Machine-learning estimates, not calculations

According to estimated r2SCAN+rVV10, a rhombohedral BaSnF6(11-20)/tetragonal CuAlS2(101) stack has a work of separation of 0.9 J m⁻².
According to estimated r2SCAN+rVV10, a trigonal ZrTe2(0001)/trigonal BiPO4(0001) stack (remark: this method failed a lab check: work of separation) has a work of separation of 0.3 J m⁻².
According to estimated r2SCAN+rVV10, Fm-3m Au(111) on P63/mmc Hf(0001) has a work of separation of 3.9 J m⁻².
According to estimated r2SCAN+rVV10, a cubic YIr2(110)/rhombohedral BiI3(01-12) stack (remark: this method failed a lab check: work of separation) has a work of separation of 1.9 J m⁻².
According to estimated r2SCAN+rVV10, a tetragonal TiAl3(112)/cubic Nb3Pt(110) stack has a work of separation of 3.9 J m⁻².
According to estimated r2SCAN+rVV10, a tetragonal ZrS(001)/orthorhombic W2C(111) stack has a work of separation of 2.1 J m⁻².
At the estimated r2SCAN+rVV10 level, Al3Sc(111) on a FeB-type ZrSi(210) substrate (remark: this method has passed no lab check, and failed one on pairs that react) shows a work of separation of 2.5 J m⁻².
According to estimated r2SCAN+rVV10, a cubic RuAl(110)/fcc Al(100) stack has a work of separation of 4 J m⁻².
At the estimated r2SCAN+rVV10 level, a WC-type ZrTe(10-10)/tetragonal Zn3P2(100) stack (remark: this method failed a lab check: work of separation) shows a work of separation of 0.6 J m⁻².
According to estimated r2SCAN+rVV10, an orthorhombic YGe(010)/rhombohedral Sr2NBr(10-14) stack (remark: this method failed a lab check: work of separation) has a work of separation of 1.5 J m⁻².
At the estimated r2SCAN+rVV10 level, R-3m PtTe(0001) on R-3c InF3(0001) (remark: this method failed a lab check: work of separation) shows a work of separation of 0.2 J m⁻².
According to estimated r2SCAN+rVV10, a trigonal SrMg2N2(0001)/cubic Tl2PtCl6(111) stack has a work of separation of 0.9 J m⁻².
At the estimated r2SCAN+rVV10 level, an orthorhombic ScGe(010)/kesterite Cu2ZnSnS4(001) stack (remark: this method failed a lab check: work of separation) shows a work of separation of 2 J m⁻².
According to estimated r2SCAN+rVV10, Fd-3m ZrW2(110) on I-42m Cu2HgGeS4(110) (remark: this method failed a lab check: work of separation) has a work of separation of 3.5 J m⁻².
According to estimated r2SCAN+rVV10, Fm-3m Rh2P(111) on P6/mmm LaGa2(10-11) has a work of separation of 2.4 J m⁻².
At the estimated r2SCAN+rVV10 level, a tetragonal W5Si3(101)/tetragonal YB4(110) stack shows a work of separation of 3.8 J m⁻².
According to estimated r2SCAN+rVV10, Pnma IrSi(101) on P21212 Pd7Se4(110) has a work of separation of 2.6 J m⁻².
At the estimated r2SCAN+rVV10 level, a tetragonal TaO2(100)/L12 ThRh3(100) stack shows a work of separation of 2.1 J m⁻².
According to estimated r2SCAN+rVV10, a fcc Au(100)/rhombohedral KDyS2(0001) stack (remark: this method failed a lab check: work of separation) has a work of separation of 0.4 J m⁻².
According to estimated r2SCAN+rVV10, a cubic LaRh2(100)/cubic ZnS(100) stack (remark: this method failed a lab check: work of separation) has a work of separation of 2.5 J m⁻².
According to estimated r2SCAN+rVV10, Fm-3m BaF2(110) on R-3m KHoS2(10-14) has a work of separation of 0.7 J m⁻².
According to estimated r2SCAN+rVV10, Pm-3m YPd3(100) on F-43m ScPtSb(100) (remark: this method failed a lab check: work of separation) has a work of separation of 2.7 J m⁻².
According to estimated r2SCAN+rVV10, V(110) on a Ti-terminated 312 MAX-type Ti3SiC2(0001) substrate (remark: this method has passed no lab check, and failed one on pairs that react) has a work of separation of 4.4 J m⁻².
According to estimated r2SCAN+rVV10, a hexagonal MoC(10-10)/hexagonal PdTe(10-10) stack has a work of separation of 2 J m⁻².
At the estimated r2SCAN+rVV10 level, F-43m InP(110) on Fddd Sc2S3(001) shows a work of separation of 0.7 J m⁻².
According to estimated r2SCAN+rVV10, Pm-3m BaMoO3(110) on Pm-3m HoHg(100) has a work of separation of 2.8 J m⁻².
At the estimated r2SCAN+rVV10 level, a cubic PrB6(111)/hexagonal Co(0001) stack shows a work of separation of 2.9 J m⁻².
According to estimated r2SCAN+rVV10, a cubic LaNi2(110)/rhombohedral B(01-12) stack (remark: this method failed a lab check: work of separation) has a work of separation of 3.6 J m⁻².
According to estimated r2SCAN+rVV10, a cubic TiN(100)/orthorhombic BaPd(010) stack has a work of separation of 0.8 J m⁻².
At the estimated r2SCAN+rVV10 level, a hexagonal Hf3Al3C5(0001)/tetragonal La2Pd2O5(110) stack (remark: this method failed a lab check: work of separation) shows a work of separation of 2.9 J m⁻².
According to estimated r2SCAN+rVV10, P6/mmm NbAu2(11-20) on P63/mcm Hf5Ge3(10-10) has a work of separation of 4.3 J m⁻².
According to estimated r2SCAN+rVV10, an orthorhombic NiGe(011)/orthorhombic Ir2Si(001) stack has a work of separation of 2.9 J m⁻².